Estimated by a model fitted to DFT

α-Al2O3 (R-3c), C on Al's site next to interstitial Cu by surrogate HSE06 → pair binding energy at total charge +3 0.57 eV
monoclinic HfO2, Se on the O sublattice and one H atom in an interstitial position on neighbouring sites by surrogate HSE06 → binding energy (positive if they attract) (Se_O(0) + H_i(+1) → Se_O–H_i(+1)) 0.35 eV
4H-SiC (P63mc), interstitial Na atom and substitutional Cl on the C site side by side by surrogate HSE06 (remark: shallow levels aren't counted) → thermodynamic charge transition level (+1/0) from the valence band 2.27 eV